According to ML-r2SCAN+rVV10, BiSn3Te4 (R-3m) has a predicted E_gap of 0.00 eV. At the ML-r2SCAN level, orthorhombic WLaSbO₆ (Pca2₁) shows a m_e* of 2.8 mₑ. According to ML-r2SCAN, orthorhombic KSbNO₃F₃ (Pbca) has a m_e* of 9.5 mₑ. At the ML-r2SCAN level, La2KBiTe5 (Pnma) shows a m_e* of 0.68 mₑ.